# Predictions of a model fitted to DFT for real and hypothetical materials (not calculations)

Task: estimate the ML-r2SCAN result for mercury in iridium at 550 K.
Answer: GB segregation free energy -1.00 eV